Properties predicted by machine learning

[ML-r²SCAN] Cd3UO6 (P21/c): Debye temperature of the mean phonon frequency = 522 K
[ML-r²SCAN+U+rVV10] Cd4FeCu2O7 (Amm2): largest spin moment within a sphere = 3.68 μB